Compound, Symmetry, System, Method, Result
triclinic Al2In2SbP3, P1, temperature: 300, ML-r2SCAN+rVV10, "isotopically pure average lattice thermal conductivity at room temperature (r2SCAN, BTE) 17.4 W/mK"
hexagonal RbLi3O2, P63/mmc, at 300 kelvin, ML-DFT (r2SCAN), isotopically pure κph 5.2 W/mK
trigonal Cs2PtH2, P-3m1, at 300 kelvin, ML-DFT (r2SCAN), isotopically pure κph 1.21 W/mK
rhombohedral YIn3Bi4O12, R3, at 300 kelvin, ML-DFT (r2SCAN), isotopically pure κph 2.30 W/mK
GeSi3S8, P-4, temperature: 300, ML-r2SCAN+rVV10, "isotopically pure average lattice thermal conductivity at room temperature (r2SCAN, BTE) 8.8 W/mK"
Mg2Sc3CrTe8, R-3m, at 300 K, ML-DFT (r2SCAN), isotopically pure κph 4.7 W/mK
pyrochlore Ca2Ta2O7, -, at 300 kelvin, ML-DFT (r2SCAN), isotopically pure κph 3.6 W/mK
monoclinic ZnZrO3, P21/m, at 300 kelvin, ML-r2SCAN+rVV10, isotopically pure κph 8.0 W/mK
orthorhombic PtZrO4, Pnma, temperature: 300, ML-DFT (r2SCAN), "isotopically pure average lattice thermal conductivity at room temperature (r2SCAN, BTE) 16.3 W/mK"
orthorhombic RbEr2CuS4, Cmcm, -, ML-DFT (r2SCAN), "isotopically pure average lattice thermal conductivity at room temperature (r2SCAN, BTE) 3.18 W/mK"
monoclinic KNa3Ga4Se6, C2/m, -, ML-r2SCAN+rVV10, "isotopically pure average lattice thermal conductivity at room temperature (r2SCAN, BTE) 1.32 W/mK"
trigonal Ca2InSbO6, P3m1, at 300 kelvin, ML-DFT (r2SCAN), isotopically pure κph 6.1 W/mK
monoclinic PbF3, C2/c, at 300 kelvin, ML-r2SCAN+U, isotopically pure κph 1.12 W/mK
orthorhombic SnGeS2, Pnna, temperature: 300, ML-r2SCAN+rVV10, "isotopically pure average lattice thermal conductivity at room temperature (r2SCAN, BTE) 2.21 W/mK"
Ba4ZnRhS4O20, P21/m, at 300 K, ML-DFT (r2SCAN), isotopically pure κph 0.95 W/mK
trigonal K3B16Se20S, P321, -, ML-r2SCAN+rVV10, "isotopically pure average lattice thermal conductivity at room temperature (r2SCAN, BTE) 1.10 W/mK"
orthorhombic GdLuAl2O6, Pmn21, at 300 kelvin, ML-DFT (r2SCAN), isotopically pure κph 8.7 W/mK
Li7GaGe21P22, P21, -, ML-DFT (r2SCAN), "isotopically pure average lattice thermal conductivity at room temperature (r2SCAN, BTE) 2.88 W/mK"
triclinic Ra3SrCa2W2O12, P1, at 300 kelvin, ML-DFT (r2SCAN), isotopically pure κph 1.13 W/mK
GaRhO3, R3m, temperature: 300, ML-DFT (r2SCAN), "isotopically pure average lattice thermal conductivity at room temperature (r2SCAN, BTE) 55 W/mK"
cubic Nd3In2Ga3O12, Ia-3d, -, ML-DFT (r2SCAN), "isotopically pure average lattice thermal conductivity at room temperature (r2SCAN, BTE) 7.4 W/mK"
NaLi2Ba4Fe2H15, P-3m1, temperature: 300, ML-DFT (r2SCAN), "isotopically pure average lattice thermal conductivity at room temperature (r2SCAN, BTE) 4.9 W/mK"
monoclinic KNaPbS3, C2/m, at 300 kelvin, ML-DFT (r2SCAN), isotopically pure κph 0.88 W/mK
rhombohedral Ge2TeS, R-3m, at 300 kelvin, ML-r2SCAN+rVV10, isotopically pure κph 1.88 W/mK
trigonal EuGaTeO6, P-31c, at 300 kelvin, ML-DFT (r2SCAN), isotopically pure κph 7.8 W/mK
hexagonal CsScNiSbO6, P63mc, at 300 kelvin, ML-DFT (r2SCAN), isotopically pure κph 4.8 W/mK
orthorhombic Bi4O4I3Br, Amm2, -, ML-r2SCAN+rVV10, "isotopically pure average lattice thermal conductivity at room temperature (r2SCAN, BTE) 1.95 W/mK"
monoclinic C9H16N2O6, Cc, at 300 kelvin, ML-DFT (r2SCAN), isotopically pure κph 1.33 W/mK
CrWO6, P21/c, temperature: 300, ML-DFT (r2SCAN), "isotopically pure average lattice thermal conductivity at room temperature (r2SCAN, BTE) 2.78 W/mK"
orthorhombic Ho2OTe2, Ibam, at 300 kelvin, ML-r2SCAN+rVV10, isotopically pure κph 2.51 W/mK
monoclinic BiGaO2(CO3), P21/c, at 300 kelvin, ML-DFT (r2SCAN), isotopically pure κph 2.42 W/mK
triclinic C8H5BrN2S, P-1, temperature: 300, ML-r2SCAN+rVV10, "isotopically pure average lattice thermal conductivity at room temperature (r2SCAN, BTE) 1.56 W/mK"